Machine-learning estimates, not calculations

Within estimated HSE06, the complex formed by a Hf-site vacancy and As substituting for O (V(Hf)–As(O)) in m-HfO2 is found to have a binding energy E_b (As(O)[1-] + V(Hf)[4-] → (As(O)-V(Hf))[5-], > 0 is attractive) of 0.35 eV.